Machine-learning estimates, not calculations

Crystal & Method & Remark & Work per unit area to separate the interface into two free surfaces [J/m^2] \\
\hline
ZrB$_{12}$(111) covered by Nb(111) & ML-estimated r2SCAN+rVV10 & - & 5.4 \\
Fm-3m PbSe(100) on I4/mmm Ba2ZnN2(101) & ML-estimated r2SCAN+rVV10 & - & 0.7 \\
RbHoSe$_2$(10$\bar{1}$4) covered by CaSnF$_6$(01$\bar{1}$2) & ML-estimated r2SCAN+rVV10 & - & 0.5 \\
Cu$_3$Al(100) covered by TaGe$_2$(0001) & ML-estimated r2SCAN+rVV10 & - & 2.9 \\
NiSi$_2$(111) covered by SrHg(111) & ML-estimated r2SCAN+rVV10 & - & 1.7 \\
AlB$_2$(10$\bar{1}$1) covered by TiB(210) & ML-estimated r2SCAN+rVV10 & - & 3.7 \\
LiOH(001) covered by Ta$_3$Al$_2$C(100) & ML-estimated r2SCAN+rVV10 & this method failed a lab check: work of separation & 0.9 \\
ZrNi$_3$(10$\bar{1}$0) covered by LaB$_6$(111) & ML-estimated r2SCAN+rVV10 & - & 3.1 \\
ZrGe(010) covered by V$_5$Si$_3$(101) & ML-estimated r2SCAN+rVV10 & - & 3.2 \\
Al(110) covered by Ta$_2$C(0001) & ML-estimated r2SCAN+rVV10 & - & 3.9 \\
AgAlSe$_2$(110) covered by La$_2$O$_2$Se(01$\bar{1}$1) & ML-estimated r2SCAN+rVV10 & - & 0.7 \\
Sr$_3$SiO(001) covered by Cu(110) & ML-estimated r2SCAN+rVV10 & this method failed a lab check: work of separation & 1.5 \\
Sr$_2$TiO$_4$(001) covered by PtSn(10$\bar{1}$1) & ML-estimated r2SCAN+rVV10 & this method failed a lab check: work of separation & 1.2 \\
Pnma Co2Si(100) on P4/mcc NbTe4(110) & ML-estimated r2SCAN+rVV10 & - & 2.3 \\
Co$_2$MnGa(110) covered by FePd(001) & ML-estimated r2SCAN+rVV10 & - & 4.3 \\
Pm-3m NiAl(110) on Pnma FeB(001) & ML-estimated r2SCAN+rVV10 & - & 2.9 \\
Pbcn Mo2C(010) on P63/mmc Mg(10-11) & ML-estimated r2SCAN+rVV10 & - & 3.1 \\
P3121 BeF2(10-10) on P6322 BaAl2O4(10-10) & ML-estimated r2SCAN+rVV10 & - & 2 \\
Hf$_3$Al$_3$C$_5$(0001) covered by Pd(111) & ML-estimated r2SCAN+rVV10 & - & 4.6 \\
Cs$_2$O(10$\bar{1}$4) covered by SrNbO$_3$(100) & ML-estimated r2SCAN+rVV10 & this method failed a lab check: work of separation & 0.9 \\
I4/mmm WSi2(001) on Fd-3m MgSc2S4(100) & ML-estimated r2SCAN+rVV10 & this method failed a lab check: work of separation & 1.1 \\
ThTe(110) covered by WN(0001) & ML-estimated r2SCAN+rVV10 & - & 4.2 \\
BeSe(100) covered by ferroelectric orthorhombic HfO$_2$(100) & ML-estimated r2SCAN+rVV10 & - & 1.9 \\
Pt$_3$Si(11$\bar{1}$) covered by tetragonal MoO$_2$(101) & ML-estimated r2SCAN+rVV10 & - & 2.6 \\
HfO$_2$(010) (Pbca) covered by Mo(100) & ML-estimated r2SCAN+rVV10 & this method failed a lab check: work of separation & 2.5 \\
AlP(100) covered by PdSi(011) & ML-estimated r2SCAN+rVV10 & this method failed a lab check: work of separation & 1.9 \\
I4/m Ti5Te4(110) on P-3m1 SrZn2As2(0001) & ML-estimated r2SCAN+rVV10 & this method failed a lab check: work of separation & 0.7 \\
GaSb(110) covered by Au(110) & ML-estimated r2SCAN+rVV10 & this method failed a lab check: work of separation & 1.5 \\
Im-3m Li(100) on C2/m TiO(201) & ML-estimated r2SCAN+rVV10 & - & 1.6 \\
DyNiSb(110) covered by W$_2$C(101) & ML-estimated r2SCAN+rVV10 & this method failed a lab check: work of separation & 3.1 \\
PtSi(011) covered by Pt$_2$Si$_3$(0001) & ML-estimated r2SCAN+rVV10 & - & 2.4 \\
Pnnm CuSe2(010) on P4/nmm ZrS(001) & ML-estimated r2SCAN+rVV10 & - & 0.7 \\